According to ML-DFT-r2SCAN, Be4B6O12S [I-43m, no. 217] has an E_f of -2.64 eV per atom.
According to an ML model of a dielectric-dependent hybrid+SOC, the SrHfO3–PbZr0.25Ti0.75O3 heterointerface, pseudomorphic on KNbO3(001) (remark: this method failed a lab check) has a valence band offset ΔEv (positive if lower in PbZr0.25Ti0.75O3) of -1.43 eV.
At the ML-DFT-r2SCAN level, the (105) surface of TiB2Mo3P3Rh5 [I4/mmm] shows a surface energy of 2.02 J/m^2.
According to an ML model of the study of adsorption in HSE06+D4 (starting from r²SCAN's structures), the (10-110) surface plane of InHf5Au4 intermetallic [R-3m, no. 166] has a ΔE_ads of H (HSE06-D4) of -1.02 eV.
At the ML-DFT-r2SCAN level, the largely disordered Y3Ta/amorphous ZrO2 interface, interfacial oxygen 2 nm⁻² (remark: a learned potential made the glass) shows a work per unit area to separate the interface without relaxation of 4.94 J/m^2.
According to ML-DFT-r2SCAN, the (001) surface of U2C2Te [I4/mmm] has a work function φ of 4.72 eV.
At the ML-r²SCAN+rVV10 level, the NiCl2O6 bilayer (remark: this method failed a lab check) shows a work of adhesion of 0.256 J/m^2.
According to an ML model of the study of a defect (r²SCAN+rVV10, against HSE06's band edges), the H interstitial in Cu2MgGeTe4 [I-42m, no. 121] (remark: further charges may be stable) has a ΔHf of the defect at EF = E_VBM + Eg/2 in its most favorable growth limit of 1.75 eV.
According to ML-r²SCAN+rVV10, P63/mmc Os(10-10) on Imm2 SrSi6N8(010) (remark: this method failed a lab check) has an interfacial work of separation of 2.84 J/m^2.
According to ML-r²SCAN+rVV10, a La(111) coating on Ti-terminated Ti5Si3(0001) (Mn5Si3 type) (remark: this method failed a lab check) has an interfacial work of separation of 2.48 J/m^2.
According to ML-r²SCAN with HSE06 band edges, Bi at the O position in Zr2WO4(PO4)2 [Pbcn, no. 60] (remark: further charges may be stable) has a trap level Et − Ev (0/-1) of 3.71 eV.
According to ML-DFT-r2SCAN, the (10-10) surface plane of strontium magnesium niobium oxide (Sr3MgNb2O9) [P-3m1, no. 164] has a surface energy of 1.22 J/m^2.